Machine-learning estimates, not calculations

Compound; Functional; Remark; W_sep [J m⁻²]
film of tetragonal Ba₂PbO₄ (112) on orthorhombic AgCu₂PS₄ (010); ML-estimated r2SCAN+rVV10; -; 0.7
film of L12 NbRh₃ (100) on tetragonal TiGa₃ (001); ML-estimated r2SCAN+rVV10; -; 5.4
film of rock-salt InTe (100) on orthorhombic IrSi (011); ML-estimated r2SCAN+rVV10; -; 1.3
I4/mmm SrGa4(101) on Pbca PdS2(001); ML-estimated r2SCAN+rVV10; this method failed a lab check: work of separation; 0.9
Im-3m Na(111) on P-421c Pd4Se(100); ML-estimated r2SCAN+rVV10; -; 2
film of cubic Ba₃SnO (110) on orthorhombic AlGaN₂ (100) [wurtzite (11-20)]; ML-estimated r2SCAN+rVV10; this method failed a lab check: work of separation; 1.1
Pm-3m NbO(100) on Pnma LaAsTe(101); ML-estimated r2SCAN+rVV10; this method failed a lab check: work of separation; 1.6
film of cubic YbHg (111) on cubic RbCaF₃ (110); ML-estimated r2SCAN+rVV10; this method failed a lab check: work of separation; 0.9
Fm-3m Au(100) on R-3c GaF3(10-14); ML-estimated r2SCAN+rVV10; this method failed a lab check: work of separation; 0.5
film of cubic C (111) on rhombohedral KLaTe₂ (0001); ML-estimated r2SCAN+rVV10; -; 0.8
film of cubic MgAu (100) on orthorhombic Co₂Si (100); ML-estimated r2SCAN+rVV10; -; 3.3
film of cubic LaCd (100) on cubic MgAu (111); ML-estimated r2SCAN+rVV10; -; 2.6
film of orthorhombic Zr₃AlN (001) on orthorhombic BaAg₂ (011); ML-estimated r2SCAN+rVV10; -; 1.8
film of trigonal SrZn₂As₂ (10-11) on cubic AlAs (100); ML-estimated r2SCAN+rVV10; -; 1.1
film of monoclinic TaON (111) on tetragonal BaTiO₃ (100); ML-estimated r2SCAN+rVV10; -; 1.3
film of ε-Cu₁₅Si₄ (110) on cubic FeCo (110); ML-estimated r2SCAN+rVV10; -; 3.6
film of orthorhombic Nb₂B₃ (010) on cubic MgPd (110); ML-estimated r2SCAN+rVV10; -; 2.9
film of rhombohedral KErTe₂ (0001) on perovskite YScO₃ (001); ML-estimated r2SCAN+rVV10; -; 0.4
film of rhombohedral AlF₃ (10-11) on β-BeO₂H₂ (001); ML-estimated r2SCAN+rVV10; -; 1.1
film of hexagonal TiSe (10-10) on rhombohedral SrZrN₂ (10-14); ML-estimated r2SCAN+rVV10; this method failed a lab check: work of separation; 1.6
film of orthorhombic Ca₂Si (001) on rhombohedral MgCO₃ (10-14); ML-estimated r2SCAN+rVV10; -; 0.8
film of D022 NbGa₃ (001) on orthorhombic Ir₂Si (001); ML-estimated r2SCAN+rVV10; -; 3.5
film of cubic PdCu₃ (100) on tetragonal ZnGa₂S₄ (100); ML-estimated r2SCAN+rVV10; this method failed a lab check: work of separation; 1.5
film of AlB2-type YSi₂ (10-10) on tetragonal AlInP₂ (100) [zincblende (110)]; ML-estimated r2SCAN+rVV10; this method failed a lab check: work of separation; 0.9
P2/c ScNbO4(110) on P4/nmm PrOCl(001); ML-estimated r2SCAN+rVV10; -; 0.4
Fm-3m AcH2(111) on P63/mcm Y5Ge3(0001); ML-estimated r2SCAN+rVV10; -; 1.5
film of fcc Pt (111) on tetragonal Sn (100); ML-estimated r2SCAN+rVV10; -; 3.1
film of rhombohedral Ni₃Se₂ (01-12) on Pu2C3-type Y₂C₃ (110); ML-estimated r2SCAN+rVV10; -; 2.1
film of hexagonal Sr (10-10) on tetragonal MgF₂ (110); ML-estimated r2SCAN+rVV10; this method failed a lab check: work of separation; 0.6
film of tetragonal Ta₂Se (001) on cubic Cu₃VS₄ (100); ML-estimated r2SCAN+rVV10; this method failed a lab check: work of separation; 0.6
film of rhombohedral RbYS₂ (0001) on cubic SrF₂ (111); ML-estimated r2SCAN+rVV10; -; 0.2
film of C15 YNi₂ (110) on tetragonal Mo₅Si₃ (110); ML-estimated r2SCAN+rVV10; -; 4.4